Properties predicted by machine learning for possibly hypothetical materials (not simulated directly)

With ML-r2SCAN, we obtain for amorphous Si₀.₆₁Mg₀.₂₅La₀.₁₄OxNy (N/(N+O) = 0.09) (remark: a learned potential made the glass) an estimated band gap (tail states included) of 3.77 eV.
With ML-HSE06, we obtain for amorphous As₇₂Se₂₈ (remark: a learned potential made the glass) an estimated band gap (tail states excluded) of 1.83 eV.
Calculations on amorphous Ge₃₉Se₅₀Te₁₁ with ML-HSE06 (remark: a learned potential made the glass) yield an estimated band gap (tail states excluded) of 1.82 eV.
With ML-r2SCAN, we obtain for amorphous Si₀.₆₂Al₀.₂₅Mg₀.₁₃O₁.₇₄₅ (remark: a learned potential made the glass) an estimated band gap (tail states included) of 4.56 eV.
With ML-HSE06, we obtain for amorphous Ge73Al27 oxynitride with 20% N (remark: a learned potential made the glass) an estimated band gap (tail states included) of 3.82 eV.
With ML-r2SCAN+D3, we obtain for amorphous Ga₃₄Te₆₆ (remark: a learned potential made the glass) an estimated band gap (tail states excluded) of 1.17 eV.
Calculations on amorphous Ge35Sb16Te49 with ML-r2SCAN+D3 (remark: a learned potential made the glass) yield an estimated band gap (tail states excluded) of 0.94 eV.
With ML-HSE06, we obtain for amorphous Si₀.₃₇Mg₀.₂₃Ta₀.₂₃Al₀.₁₇OxNy (N/(N+O) = 0.4) (remark: a learned potential made the glass) an estimated band gap (tail states included) of 3.66 eV.
With ML-r2SCAN, we obtain for amorphous Si₀.₈₈Y₀.₁₂OxNy (N/(N+O) = 0.12) (remark: a learned potential made the glass) an estimated band gap (tail states included) of 3.97 eV.
With ML-HSE06, we obtain for amorphous Ge12Sb7S81 (remark: a learned potential made the glass) an estimated band gap (tail states excluded) of 2.81 eV.
Calculations on amorphous Si₀.₇₆Al₀.₂Sr₀.₀₄O₁.₈₆ with ML-r2SCAN (remark: a learned potential made the glass) yield an estimated band gap (tail states included) of 4.76 eV.
With ML-HSE06, we obtain for amorphous Si₀.₇₃Sr₀.₂₇OxNy (N/(N+O) = 0.35) (remark: a learned potential made the glass) an estimated band gap (tail states included) of 4.25 eV.